Machine-learning estimates, not calculations

Formula; Theory; Remark; W_sep [J m⁻²]
tetragonal Mn2Au(110)/tetragonal Tb2O2Te(102); ML-predicted r2SCAN+rVV10; this method failed a lab check: work of separation; 1.2
tetragonal Ti4O5(001)/tetragonal Ag2BaGeS4(001); ML-predicted r2SCAN+rVV10; this method failed a lab check: work of separation; 1.11
hexagonal WSe2(0001)/rhombohedral CrI3(0001); ML-predicted r2SCAN+rVV10; -; 0.25
hexagonal Hf5Si3(10-10)/cubic BeS(110); ML-predicted r2SCAN+rVV10; this method failed a lab check: work of separation; 1.6